Estimated by a model fitted to DFT

RbAlF4 (111) [P4/mbm] with an YbIn (100) [Pm-3m] overlayer; ML-predicted r2SCAN+rVV10 (remark: this method failed a lab check: work of separation); work of separation W_sep: 0.79 J/m2
Mg2NF (001) [I41/amd] with an InGaAs2 (001) [P-4m2] [zincblende (100)] overlayer; ML-predicted r2SCAN+rVV10; work of separation W_sep: 1.01 J/m2
MnTiO3 (01-12) [R-3] with an YCu5 (0001) [P6/mmm] overlayer; ML-predicted r2SCAN+rVV10 (remark: this method failed a lab check: work of separation); work of separation W_sep: 1.8 J/m2
RbYS2 (10-14) [R-3m] with a VB2 (10-11) [P6/mmm] overlayer; ML-predicted r2SCAN+rVV10 (remark: this method failed a lab check: work of separation); work of separation W_sep: 0.83 J/m2
CaCl2 (100) [Pnnm] with a NbN (10-11) [P-6m2] overlayer; ML-predicted r2SCAN+rVV10 (remark: this method failed a lab check: work of separation); work of separation W_sep: 0.98 J/m2
Zr5Si3 (0001) [P63/mcm] with a Ti3SiC2 (0001) [P63/mmc] overlayer; ML-predicted r2SCAN+rVV10; work of separation W_sep: 4.04 J/m2
Hf (0001) [P63/mmc] with a Pt3Si (110) [C2/m] overlayer; ML-predicted r2SCAN+rVV10; work of separation W_sep: 5.43 J/m2
Hf3AlN (010) [Cmcm] with a TmIn3 (110) [Pm-3m] overlayer; ML-predicted r2SCAN+rVV10; work of separation W_sep: 3.3 J/m2
I4/mmm TiGa3(001) on P4/mmm NbIr(100); ML-predicted r2SCAN+rVV10; work of separation W_sep: 4.36 J/m2
C2/m NbAs2(001) on I41/amd MoB(001); ML-predicted r2SCAN+rVV10; work of separation W_sep: 3.4 J/m2
Cmcm ZrSi(010) on P4/nmm NdOCl(001); ML-predicted r2SCAN+rVV10 (remark: this method failed a lab check: work of separation); work of separation W_sep: 0.28 J/m2
Y2BiO2 (101) [I4/mmm] with a HoHg (110) [Pm-3m] overlayer; ML-predicted r2SCAN+rVV10; work of separation W_sep: 1.74 J/m2
Mg (0001) [P63/mmc] with a VB (001) [Cmcm] overlayer; ML-predicted r2SCAN+rVV10; work of separation W_sep: 2.74 J/m2
CsGeI3 (11-20) [R3m] with a NiB (010) [Cmcm] overlayer; ML-predicted r2SCAN+rVV10 (remark: this method failed a lab check: work of separation); work of separation W_sep: 0.49 J/m2
RuAl (110)/C-terminated Ti3AlC (001); ML-predicted r2SCAN+rVV10 (remark: this method has passed no lab check, and failed one on pairs that react); work of separation W_sep: 4.12 J/m2
Zn3Mo2O9 (001) [P21/m] with an In (110) [I4/mmm] overlayer; ML-predicted r2SCAN+rVV10 (remark: this method failed a lab check: work of separation); work of separation W_sep: 0.47 J/m2
LiOH (001) [P4/nmm] with a Lu2Ti2O7 (100) [Fd-3m] overlayer; ML-predicted r2SCAN+rVV10; work of separation W_sep: 0.75 J/m2
YSi2 (11-20) [P6/mmm] with a PdHg (101) [P4/mmm] overlayer; ML-predicted r2SCAN+rVV10; work of separation W_sep: 1.97 J/m2
NiTiO3 (0001) [R-3] with a VH2 (111) [Fm-3m] overlayer; ML-predicted r2SCAN+rVV10 (remark: this method failed a lab check: work of separation); work of separation W_sep: 1.88 J/m2
Mo2N (101) [I41/amd] with a Pd4S (100) [P-421c] overlayer; ML-predicted r2SCAN+rVV10; work of separation W_sep: 4.87 J/m2
HfPdSn (110) [F-43m] with an YZn (110) [Pm-3m] overlayer; ML-predicted r2SCAN+rVV10 (remark: this method failed a lab check: work of separation); work of separation W_sep: 2.82 J/m2
HfMo2 (110) [Fd-3m] with a Ti2InN (0001) [P63/mmc] overlayer; ML-predicted r2SCAN+rVV10; work of separation W_sep: 4.4 J/m2
Fm-3m Co(100) on Pnma ZrGe(010); ML-predicted r2SCAN+rVV10; work of separation W_sep: 3.57 J/m2
PrCd (100) [Pm-3m] with a MoSi2 (001) [I4/mmm] overlayer; ML-predicted r2SCAN+rVV10; work of separation W_sep: 3.04 J/m2
NbRu (101) [P4/mmm] with a Ta2Si (112) [I4/mcm] overlayer; ML-predicted r2SCAN+rVV10; work of separation W_sep: 4.48 J/m2
TiW (110) [Fd-3m] [bcc (110)] with a ZrRh3 (110) [Pm-3m] overlayer; ML-predicted r2SCAN+rVV10; work of separation W_sep: 5.33 J/m2
Cd (0001) [P63/mmc] with an ErMg (110) [Pm-3m] overlayer; ML-predicted r2SCAN+rVV10; work of separation W_sep: 1.82 J/m2
HgF2 (111) [Fm-3m] with an Ag2BaSnS4 (010) [I222] overlayer; ML-predicted r2SCAN+rVV10; work of separation W_sep: 1.1 J/m2
Hf5Al3N (10-10) [P63/mcm] with an Y2BiO2 (103) [I4/mmm] overlayer; ML-predicted r2SCAN+rVV10; work of separation W_sep: 1.81 J/m2
AlInAs2 (100) [P-4m2] [zincblende (110)] with a LiRhO2 (10-14) [R-3m] overlayer; ML-predicted r2SCAN+rVV10; work of separation W_sep: 2 J/m2
Rh (111)/corundum-structured Al2O3 (01−12); ML-predicted r2SCAN+rVV10 (remark: this method failed a lab check: a work of adhesion's change between two substrates); work of separation W_sep: 1.58 J/m2
ZrO2 (111) [Fm-3m] with a Ta4AlC3 (0001) [P63/mmc] overlayer; ML-predicted r2SCAN+rVV10 (remark: this method failed a lab check: work of separation); work of separation W_sep: 1.82 J/m2